| compound | space group | theory | reflectance below the gap |
|---|---|---|---|
| rhombohedral SmTlTe2 | No. 166 | ML-r2SCAN and r2SCAN+rVV10 | 0.252 |
| trigonal Sn3ReFe3Y3Sb3O26 | No. 163 | ML-HSE06 | 0.116 |